Approximate values from a learned model for real and hypothetical materials

Calculations on the (001) surface of KHoTe2O8 (space group C2/c) (from the bulk band edges) with ML-HSE (remark: 4f levels left out) yield a conduction band minimum below the vacuum level of 3.68 eV. With ML-HSE, we obtain for the (100) face of cubic ZnMnCr4Se8 (space group F-43m) (from the bulk band edges) a conduction band minimum below the vacuum level of 4.67 eV. Calculations on the (201) surface of GdCuS2 (space group Pnma) (from the bulk band edges) with ML-r²SCAN yield a conduction band minimum below the vacuum level of 3.71 eV. With ML-r²SCAN, we obtain for the (31-2) surface of Nd3O3(PO4) (space group C2/m) (from the bulk band edges) (remark: 4f levels left out) a conduction band minimum below the vacuum level of 1.45 eV.